Estimates from a network trained on simulations.

[ML-r²SCAN] glassy SiC0.37 (2.454 g/cm3) (remark: a learned potential made the glass): low-frequency dielectric constant = 17.4
[ML-r2SCAN+rVV10] glassy zirconium hafnium aluminum oxide (Hf/(Zr+Hf+Al) = 0.31, Al/(Zr+Hf+Al) = 0.23) (remark: a learned potential made the glass): mass density ρ_m = 6.41 g/cm^3
[ML-r2SCAN+rVV10] trigonal Al2 Sb3 Si1 Te8 (P-3m1, #164): predicted band gap E_g = 0.26 eV
[ML-HSE] MgSi7N10 (Pc), Li on Mg's site (remark: further charges may be stable): (0/-) charge transition level above the VBM = 0.86 eV
[ML-r2SCAN+rVV10 with HSE06 band edges] 1L PtSe2/Al(110) interface (remark: this method failed a lab check): electron Schottky barrier = 0.86 eV
[ML-r2SCAN, quasi-harmonic to first order] Mn4Ir3Co (Pmm2): r²SCAN orientation-averaged coefficient of linear thermal expansion at room temperature = 10.3 10⁻⁶/K
[ML-r2SCAN with HSE06 band edges] monoclinic Ba1 N10 Sn7 (Pc, #7), point defect V_N (remark: further charges may be stable): (0/-) charge transition level above the VBM = 1.74 eV
[ML-r²SCAN] hexagonal B1 Ho3 S6 (P6_3/mmc, #194): effective hole mass = 0.96 m₀
[ML-r²SCAN] LaAg3S3 (R-3): static dielectric constant ε_0 = 15.6
[ML-r2SCAN+rVV10] Sn(100) on Ti2N(110) (anti-rutile structure) (remark: this method failed a lab check): separation work = 2.71 J/m^2
[ML-r2SCAN+rVV10] tetragonal Ce3 Cs3 F3 S2 Se4 (I-4c2, #120): effective hole mass = 1.90 m₀
[ML-r²SCAN] orthorhombic Ca1 Cd1 F8 Na4 (Imm2, #44): predicted band gap E_g = 5.35 eV
[ML-r2SCAN+rVV10] PaTi2 (P-6m2), (11-22) surface: vacuum work function = 3.65 eV
[ML-r2SCAN+rVV10] amorphous Nb54Ni38Ta8 oxide (remark: a learned potential made the glass): Young's modulus (Y) = 83 GPa
[ML-r²SCAN] rhombohedral Cu1 Ru3 (R-3m, #166): plasma frequency = 6.94 eV
[ML-r²SCAN] cubic Cd6 Mg6 Na2 Zr3 (Pm-3, #200): predicted band gap E_g = 0.00 eV
[ML-r2SCAN+rVV10] Ba2CeZnS5 (Cmc21), (110) surface, from the bulk band edges: VBM depth below vacuum = 5.15 eV
[ML-HSE] rhombohedral I4 Mg3 Sn1 Te2(11-23) surface (R-3m, #166), from the bulk band edges: VBM depth below vacuum = 5.06 eV
[ML-r²SCAN] Zr3Au on BAs(001): interfacial energy = 0.01 J/m^2
[ML-r²SCAN] Y2Co2In (Cmmm): predicted band gap E_g = 0.00 eV
[ML-r²SCAN] hexagonal Al3 N4 Ti6(0001) surface (P-6m2, #187): vacuum work function = 4.16 eV
[ML-r²SCAN] PdPb2 on AlN(10-10): interfacial energy = 2.16 J/m^2
[an ML model of a dielectric-dependent hybrid+SOC] β-Al0.75In0.25GaO3/β-Al1.25Ga0.75O3 heterostructure (substrate: β-AlIn0.5Ga0.5O3(001)) (remark: this method failed a lab check): valence band offset of β-Al0.75In0.25GaO3 with respect to β-Al1.25Ga0.75O3 = 0.16 eV
[ML-r2SCAN+rVV10 with HSE06 band edges] film of P-3m1 Ba3MgNb2O9(0001) on R-3m MgAl2Se4(0001): valence band offset of Ba3MgNb2O9 with respect to MgAl2Se4 = 0.23 eV